# Properties predicted by machine learning for materials that may not exist (not calculations)

When Fe on As's site in RbGe3As3 (Pnma) (in the growth that favours it most) is calculated with ML-r2SCAN+rVV10 with HSE06 band edges (remark: further charges may be stable), the formation energy ΔE_f with the Fermi level at the center of the bandgap is 1.82 eV.

We ran an ML model of the study of a defect (r2SCAN, against HSE06's band edges, with one trapped carrier's self-interaction removed) on the point defect P_Si in SrSiN₂ (P2₁/c, monoclinic) (remark: further charges may be stable) and found that its defect formation energy E_f (E_F at midgap, most favorable chemical potentials) is 0.34 eV.

We ran ML-r2SCAN with HSE06 band edges on the point defect P_S in shandite Co₃InSnS₂ (in the growth that favours it most) (remark: further charges may be stable) and found that its formation energy ΔE_f with the Fermi level at the center of the bandgap is 0.75 eV.

When the point defect Th_Sc in Ba₂YScS₅ (Imma, orthorhombic) (in the growth that favours it most) is calculated with ML-r2SCAN with HSE06 band edges (remark: further charges may be stable), the formation energy ΔE_f with the Fermi level at the center of the bandgap is -0.62 eV.